{"compound": "Zn2Ge2AsP3", "space_group": "C2", "system": "Ge on Zn's site", "method": "ML-r2SCAN with HSE06 band edges", "remark": "further charges may be stable", "transition level above valence band (+1/0) [eV]": 1.25}
{"compound": "Ag2Sc2SeTe3", "space_group": "Pnnm", "system": "Sc vacancy", "method": "ML-r2SCAN with HSE06 band edges", "remark": "further charges may be stable", "transition level above valence band (+1/0) [eV]": 0.01}
{"compound": "monoclinic Ba2O3Zn", "space_group": "C2/c, monoclinic", "system": "substitutional Cu on the O site (CuO)", "method": "ML-HSE", "remark": "further charges may be stable", "transition level above valence band (+1/0) [eV]": 2.27}
{"compound": "InVO4", "space_group": "P2/c", "system": "F on O's site", "method": "ML-r2SCAN with HSE06 band edges", "remark": "further charges may be stable", "transition level above valence band (+1/0) [eV]": 2.39}